Learned estimates of DFT results for materials that may not exist (not simulated directly).

Li13Ta2V6In3O31 [P21] / ML-DFT-r2SCAN / polaron effective mass m*p (electron): 14.0 mₑ
In2Sr [Cmcm, #63] / ML-r2SCAN+rVV10 / shear sound velocity: 2.14 km s⁻¹
Cu5SnZr12 [Immm, #71] / ML-DFT-r2SCAN / spin polarization of the current: 1 %
CMg2Ni9 [P4/mmm, #123] / ML-DFT-r2SCAN / spin polarization of the current: 12 %
Y2MgSn9 [P4/mmm] / ML-DFT-r2SCAN / E_coh: 3.50 eV atom⁻¹
InLaMo2Sc2 [I-42d, #122] / ML-DFT-r2SCAN (remark: probably metallic, and in good metals electrons carry most of the heat) / κL,min: 0.648 W/(m K)
cubic silicon(110) on half-Heusler ZrCoBi(110) / ML-r2SCAN+rVV10 with HSE06 band edges / barrier height for electrons going from the substrate to the film: 0.12 eV
In3S2Si [Immm, #71] / ML-DFT-r2SCAN / volume-specific absorption cross-section σ_abs/V of a small sphere in H₂O (700–1350 nm): 10.9 μm²/μm³
Br4K2NaTl [P2/m, #10] / ML-DFT-r2SCAN / r2SCAN gap without SOC: 3.91 eV
Ca(111) on Ti-ended Ti2GaC(0001) (211 MAX structure) / ML-r2SCAN+rVV10 (remark: this method failed a lab check) / contact angle (CA): 0 degrees
Mn2NbTa3 [P-43m, #215] / ML-DFT-r2SCAN / imaginary part of the interband dielectric function at 5 eV: 14.9
Ag2BaBr8RaRb2 [R32, #155] / ML-r2SCAN+rVV10 shifted to the HSE06 gap / n (E ∥ c, λ = 589 nm): 1.79